Surrogate-model predictions

We ran surrogate HSE06 on Al on Sn's site next to Si on Sn's site in cassiterite (SnO2) and found that its neutral-state association energy is 0.51 eV.

We ran estimated HSE06 on Li at a site normally held by Ga in the first coordination shell of the In_Ga substitutional defect in zinc-blende GaAs and found that its binding energy of the -2 complex is -0.02 eV.

We ran ML-predicted HSE06 on carbon in place of one oxygen atom next to sulfur at an oxygen site in α-Al2O3 and found that its binding energy (attraction positive) for C_O(+4) + S_O(+2) → C_O–S_O(+6) is 0.47 eV.

We ran ML-HSE06 on the first-neighbour pair formed by Zr occupying one Y site and Li substituting for Y in cubic Y2O3 (space group Ia-3) (remark: shallow levels aren't counted) and found that its depth of the +2/+1 level below the CBM is 5.1 eV.

When the nearest-neighbour configuration of Be at a site normally held by Si and substitutional Al on the Si site in alpha-quartz SiO2 (space group P3221) is calculated with surrogate HSE06, the fixed-charge binding energy for Al_Si(-1) + Be_Si(-2) → Al_Si–Be_Si(-3) is -2.1 eV.

When a complex of a manganese atom occupying an aluminum site and substitutional scandium on the aluminum sublattice in wurtzite AlN (space group P63mc) is calculated with ML-predicted HSE06, the pair binding energy (Mn_Al(-1) + Sc_Al(0) → Mn_Al–Sc_Al(-1)) is 0.07 eV.

When interstitial Li in the first coordination shell of an interstitial N atom in wurtzite GaN is calculated with ML-estimated HSE06, the binding energy of the complex formed via Li_i(+1) + N_i(+1) → Li_i–N_i(+2) is -0.36 eV.

We ran ML-HSE06 on interstitial Co next to interstitial vanadium (V, which isn't a vacancy) in diamond cubic Si (space group Fd-3m) and found that its binding energy (positive if they attract) (Co_i(0) + vanadium_i(0) → Co_i–vanadium_i(0)) is 0.93 eV.

When substitutional B on the C sublattice paired with interstitial F in 4H-SiC (space group P63mc) is calculated with ML-predicted HSE06 (remark: shallow levels aren't counted), the +1/0 thermodynamic level (from VBM) is 0.87 eV.

We ran surrogate HSE06 on the Re_Mo-Y_Mo pair in bulk 2H-MoS2 and found that its complex binding energy, Re_Mo(+1) + Y_Mo(-1) → Re_Mo–Y_Mo(0) is 0.53 eV.

When iron in place of one gallium atom paired with tungsten on the gallium site in monoclinic Ga2O3 is calculated with ML-HSE06, the binding energy of the pair in charge state +2 is 0.09 eV.

We ran ML-estimated HSE06 on B on Ga's site next to interstitial Be in InGaZnO4 (space group P2/m) (an ordered alloy) and found that its binding energy (positive if they attract) (Fermi level at the valence band's top) is 0.55 eV.

When the Sr_Ga-Cl_i pair in In0.5Ga0.5As, with In and Ga in alternate (001) planes (the real alloy is mostly random) is calculated with surrogate HSE06, the E_B (neutral) is 1.16 eV.

When interstitially diffusing Sc [+3] in BeO (space group P63mc) (wurtzite) is calculated with estimated r2SCAN, the diffusion barrier is 1.93 eV.

We ran surrogate r2SCAN on the +3 state of W in interstitial configuration in AlAs (zinc-blende) and found that its kinetic barrier to long-range diffusion is 1.81 eV.

We ran surrogate r2SCAN on Ti migration by the interstitial mechanism in Si2N2O (space group Cmc21) (orthorhombic, charge 0) and found that its migration barrier is 0.73 eV.

We ran ML-HSE06 on vacancy-mediated iodine diffusion in CaF2 (space group Fm-3m) (fluorite-type, on F's site, paired with a vacancy of F, charge -1) and found that its long-range migration barrier is 2.8 eV.

When the Be_Hf substitutional defect with one Si atom in place of a host Hf atom as its nearest neighbour in monoclinic HfO2 (space group P21/c) is calculated with estimated HSE06 (remark: shallow levels aren't counted), the transition level above valence band (0/-2) is 1.62 eV.

When Mn migration by the interstitial mechanism in HfSiO4 (space group I41/amd) (zircon-type, charge +2) is calculated with estimated r2SCAN, the migration barrier is 0.45 eV.

When gallium in place of one hafnium atom paired with an O_i interstitial in Hf0.5Zr0.5O2 in hafnia's polar orthorhombic form, with Hf and Zr in alternate (001) planes is calculated with ML-HSE06, the energy lowering upon pairing, Ga_Hf(-1) + O_i(0) → Ga_Hf–O_i(-1) is 0.44 eV.

When the 1NN complex of O substituting for C with an extra F atom between lattice sites in diamond (C) is calculated with ML-estimated HSE06 (remark: shallow levels aren't counted), the ε(0/-1) − E_V is 3.66 eV.

When C on Zr's site next to interstitial Li in monoclinic ZrO2 is calculated with ML-predicted HSE06 (remark: shallow levels aren't counted), the thermodynamic charge transition level (-3/-4) from the valence band is 5.13 eV.

We ran ML-estimated HSE06 on one F atom in an interstitial position adjacent to interstitial Ni in cubic BAs (space group F-43m) and found that its pair binding energy for a Fermi level at the conduction band's bottom is 0.3 eV.

When a nearest-neighbor pair of zirconium at a copper site and molybdenum on the copper site in cuprite Cu2O is calculated with ML-estimated HSE06, the binding energy associated with Mo_Cu(0) + Zr_Cu(+1) → Mo_Cu–Zr_Cu(+1) is 0.25 eV.